Machine-learning estimates, not calculations

crystal, space group, case, method, remark, result
monoclinic ZrO2, P21/c, Ga_Zr-Zr_i pair, surrogate HSE06, shallow levels aren't counted, thermodynamic +2/+1 level above the valence band 3.45 eV
rutile TiO2, -, Zr occupying one Ti site with a single Cu interstitial as its nearest neighbour, estimated HSE06, -, binding energy (positive if they attract) (Zr_Ti(0) + Cu_i(0) → Zr_Ti–Cu_i(0)) 0.01 eV
monoclinic HfO2, P21/c, I_O-Ti_Hf complex, ML-HSE06, -, neutral binding energy 2.66 eV
Si, -, "Ta_Si + V_Si complex in charge state -1, diamond-cubic", estimated HSE06, -, activation energy for migration 2.2 eV
α-quartz SiO2, -, Te on O's site next to Zr on Si's site, ML-predicted HSE06, -, binding energy (positive if they attract) (Te_O(+2) + Zr_Si(0) → Te_O–Zr_Si(+2)) 1.97 eV
4H-SiC, -, Pd_Si-V_Si complex, ML-HSE06, -, fixed-charge binding energy for Pd_Si(-2) + v_Si(-2) → Pd_Si–v_Si(-4) -0.8 eV
bulk hexagonal BN, -, one Nb atom in place of a host B atom and an extra Cl atom between lattice sites on neighbouring sites, estimated HSE06, -, binding energy (attraction positive) for Nb_B(+2) + Cl_i(+1) → Nb_B–Cl_i(+3) -0.84 eV
HfZrO4, Pc, "S at a site normally held by O directly beside the Ga-on-Hf substitution, an ordered alloy", ML-estimated HSE06, shallow levels aren't counted, +5/+3 level relative to the VBM 1.25 eV
MgO, Fm-3m, "interstitial Sb atoms carrying total charge +3, rock-salt", ML-predicted HSE06, -, migration energy 2.16 eV
wurtzite GaN, P63mc, Cl_N-Fe_i complex, surrogate HSE06, -, binding energy of the pair in charge state +3 -1.21 eV
α-Al2O3, -, Lu-on-Al substitution and the Al vacancy side by side, ML-predicted HSE06, shallow levels aren't counted, +2/+1 charge-state transition energy above the VBM 0.66 eV